None of the values below was calculated or measured; each is a machine-learned estimate of what the named method would yield. Some random noise has been added.

Modelling substitutional Se at an interface site in the Ga (α-gallium)/Si (110) stack (remark: an idealized interface) with surrogate r²SCAN, one finds that the segregation energy (minimum dopant energy over interface sites minus its energy within the semiconductor) is -2.2 eV.
Entry for substitutional Mg on the Si site at the Si (111) face beneath a layer of Cd (remark: an idealized interface): surrogate r²SCAN interfacial segregation energy = -1.6 eV.
With exchange and correlation described by surrogate r²SCAN, the segregation energy (minimum dopant energy over interface sites minus its energy within the semiconductor) for a single Ga atom replacing Ge at an interface site in the amorphous Ti₀.₈Zr₀.₂O₂/Ge (100) stack (remark: an idealized interface; a learned potential made the glass) is about -0.2 eV.
Estimated dopant segregation energy for PdGe on Si (100) with one N atom in an interstitial position at the interface (remark: an idealized interface) (surrogate r²SCAN): about -1.2 eV.
System: Be substituting for Si at the interface of SiGe (100) with an overlayer of GdSi (FeB type) (remark: an idealized interface); functional: surrogate r²SCAN; segregation energy: about -1.66 eV.
For the C_Si substitutional defect at the buried interface of amorphous Hf₀.₅Zr₀.₅O₁.₄₅N₀.₃₆-covered Si (100) (remark: an idealized interface; a learned potential made the glass), we find the surrogate r²SCAN segregation energy (best interface site versus semiconductor bulk, negative values favour pile-up) to be -1.1 eV.
Surrogate r²SCAN puts the segregation energy for Al substituting for Si at the interface that Si (100) forms with Li (bcc) (remark: an idealized interface) at -1.34 eV.
Surrogate r²SCAN | a single Zr interstitial at an interface site in the Pd/Si (111) stack (remark: an idealized interface) | segregation energy (minimum dopant energy over interface sites minus its energy within the semiconductor) | -2.0 eV
For the best-site segregation energy (interface minus semiconductor interior) for Te on the Si sublattice at the Si (111) face beneath a layer of YS (relaxed from COD 1539528) (remark: an idealized interface), the surrogate r²SCAN value is -1.39 eV.
When the Ga_Ge substitutional defect placed at the TiAl₃-on-Ge (111) interface (remark: an idealized interface) is treated with surrogate r²SCAN, the solute segregation energy (energy with the dopant at its preferred interface site less that with it in the semiconductor) is -0.62 eV.
Our surrogate r²SCAN estimate of the segregation energy (dopant energy at the best interface site minus that inside the semiconductor) for In on a host lattice site located at the Si (111)/Pt₂Ge boundary (remark: an idealized interface) is -1.6 eV.
For reference, the surrogate r²SCAN segregation energy (negative when the best interface site is more stable than a site inside the semiconductor) for P occupying one Ge site in the interfacial region of Ir₂Si (Co2Si type)/Ge (110) (remark: an idealized interface) is about -1.3 eV.
What does surrogate r²SCAN give for the interfacial segregation energy (energy at the preferred interface site, taking the semiconductor interior as zero) of interstitial Nb at the interface of Ru (hcp) on Ge (110) (remark: an idealized interface)? -2.9 eV.
At the surrogate r²SCAN level, the segregation energy (negative when the best interface site is more stable than a site inside the semiconductor) for S occupying one Si site at the plane of contact between YAu (relaxed from COD 1510318) and Si (110) (remark: an idealized interface) is -3.3 eV.
